Estimated by a model fitted to DFT

formula; space group; case; theory; remark; result
ZrN; Fm-3m; Ru migration by the vacancy mechanism, rock-salt, on Zr's site, paired with a vacancy of Zr; ML-r2SCAN meta-GGA; -; migration barrier 3.67 eV
α-quartz SiO2; -; O–B complex (O_i–B_Si); estimated HSE06 hybrid DFT; shallow levels aren't counted; (0/+) level relative to the valence band maximum 1.23 eV
ordered ferroelectric HfZrO4; -; diffusion of interstitial Fe, q=0; surrogate HSE06 hybrid DFT; -; migration barrier 1.47 eV
Ag; Fm-3m; Zn migration by the vacancy mechanism, fcc, on Ag's site, paired with a vacancy of Ag; ML-r2SCAN meta-GGA; -; migration barrier 0.6 eV
diamond-cubic Ge; Fd-3m, No. 227; C–P complex (C_i–P_Ge); surrogate HSE06 hybrid DFT; shallow levels aren't counted; (-/0) level relative to the valence band maximum 0.63 eV
4H-SiC; P63mc; S on C's site next to interstitial Cr; ML-HSE06 hybrid DFT; -; complex binding energy (neutral pair from neutral constituents, positive if bound) 1.19 eV
zircon-type HfSiO4; -; diffusion of interstitial Al, q=-1; ML-r2SCAN meta-GGA; -; migration barrier 1.03 eV
cubic Sc2O3; Ia-3, No. 206; Mg–C complex (Mg_Sc–C_Sc); estimated HSE06 hybrid DFT; shallow levels aren't counted; (0/+) level relative to the valence band maximum 1.03 eV
wurtzite ZnO; -; diffusion of interstitial F, q=+1; ML-predicted r2SCAN meta-GGA; -; migration barrier 1.24 eV
wurtzite GaN; -; Li–Ga complex (Li_i–Ga_i); ML-HSE06 hybrid DFT; -; complex binding energy (Ga_i^{3+} + Li_i^{+} -> (Ga_i-Li_i)^{4+}, positive if bound) -1.02 eV
h-BN; -; F–Mg complex (F_i–Mg_B); ML-estimated HSE06 hybrid DFT; shallow levels aren't counted; (0/+) level relative to the valence band maximum 0.82 eV
rhombohedral LaAlO3; -; Co–Ti complex (Co_i–Ti_Al); surrogate HSE06 hybrid DFT; -; complex binding energy (Ti_Al^{0} + Co_i^{+} -> (Ti_Al-Co_i)^{+}, positive if bound) 0.25 eV
β-Si3N4; -; S–Ga complex (S_N–Ga_Si); ML-estimated HSE06 hybrid DFT; -; complex binding energy (neutral pair from neutral constituents, positive if bound) 5.12 eV
β-Ga2O3; -; Co–Mo complex (Co_i–Mo_Ga); surrogate HSE06 hybrid DFT; -; complex binding energy (E_F at midgap, positive if bound) -0.78 eV
rutile GeO2; P42/mnm, No. 136; Zn–Y complex (Zn_Ge–Y_Ge); ML-predicted HSE06 hybrid DFT; -; complex binding energy (Y_Ge^{-} + Zn_Ge^{2-} -> (Y_Ge-Zn_Ge)^{3-}, positive if bound) -0.72 eV
cubic In2O3; -; Be–Ag complex (Be_In–Ag_In); ML-HSE06 hybrid DFT; shallow levels aren't counted; (0/+) level relative to the valence band maximum 0.85 eV